Surrogate-model predictions

[surrogate r2SCAN+rVV10] Pnma IrSi(101) on P21212 Pd7Se4(110): interfacial work of separation = 2.56 J/m^2
[surrogate r2SCAN+rVV10] HfN(100) (Fm-3m) deposited on Ag2O(110) (Pn-3m) (remark: this method failed a lab check: work of separation): interfacial work of separation = 3.87 J/m^2